According to ML-r2SCAN, C2Sc3Te2Th in Pm-3m, No. 221 has a total solar absorptance of an opaque surface of 62.9 %. According to ML-r2SCAN+rVV10, Cl2CuH6N4P6 in P-1, No. 2 has an n-type DOS effective mass of 7.6 m_e.